Estimates from a network trained on simulations for materials that may not exist (not first-principles results):

We ran ML-r2SCAN on MgTi on amorphous Al2O3 (remark: a learned potential made the glass) and found that its unrelaxed work of separation is 1.92 J/m². When largely disordered Sr3W on amorphous HfO2 with 4.5 O/nm² between them is calculated with ML-r2SCAN (remark: a learned potential made the glass), the unrelaxed work of separation is 3.02 J/m². We ran ML-r2SCAN on a crystalline V3AlN4 gate electrode on a-Al2O3 (remark: a learned potential made the glass) and found that its unrelaxed work of separation is 1.42 J/m². We ran ML-r2SCAN on a largely disordered Lu3W gate electrode on a-ZrO2, interfacial oxygen 2 nm⁻² (remark: a learned potential made the glass) and found that its unrelaxed work of separation is 5.16 J/m². We ran ML-r2SCAN on Nb3Y on amorphous ZrO2 (remark: a learned potential made the glass) and found that its unrelaxed work of separation is 3.82 J/m². When crystalline Zn3Ru on amorphous HfO2 with 2 O/nm² between them is calculated with ML-r2SCAN (remark: a learned potential made the glass), the unrelaxed work of separation is 2.09 J/m². When Ir3Ta on amorphous HfO2 with 2 O/nm² between them is calculated with ML-r2SCAN (remark: a learned potential made the glass), the unrelaxed work of separation is 3.07 J/m². We ran ML-r2SCAN on a Ba3Fe gate electrode on a-HfO2 (remark: a learned potential made the glass) and found that its unrelaxed work of separation is 2.41 J/m². We ran ML-r2SCAN on Ag3Sc on amorphous ZrO2 (remark: a learned potential made the glass) and found that its unrelaxed work of separation is 2.44 J/m². We ran ML-r2SCAN on crystalline PtRu on amorphous ZrO2 (remark: a learned potential made the glass) and found that its unrelaxed work of separation is 1.59 J/m². We ran ML-r2SCAN on an Al3Hf gate electrode on a-ZrO2, interfacial oxygen 2 nm⁻² (remark: a learned potential made the glass) and found that its unrelaxed work of separation is 2.89 J/m². When a SiTa gate electrode on a-HfSiO4 is calculated with ML-r2SCAN (remark: a learned potential made the glass), the unrelaxed work of separation is 0.95 J/m².